compound & space group & system & method & electron work function [eV] \\
\hline
HfFeGaH (hafnium iron gallium hydride) & P4/nmm & (111) facet & ML-DFT-r2SCAN & 4.2 \\
Y6GaTe3Se2 (131) & C2/m & - & ML-r2SCAN+rVV10 & 3.1 \\
In4Ta4MoSe10 (indium tantalum molybdenum selenide) & P-3m1 & (0001) facet & ML-DFT-r2SCAN & 3.9 \\
ScB2N2 (011) & Immm & - & ML-DFT-r2SCAN & 3.8 \\
Co2HgAs2 (cobalt mercury arsenide) & I4/mmm & (211) facet & ML-r2SCAN+rVV10 & 4.7 \\
Cu2SnO3 & Imm2 & (100) surface & ML-DFT-r2SCAN & 4.9 \\
CaV2B4 (calcium vanadium boride) & Immm & (150) facet & ML-DFT-r2SCAN & 3.4 \\
TiZnB2 (titanium zinc boride) & P4/mmm & (111) facet & ML-DFT-PBEsol & 4.7 \\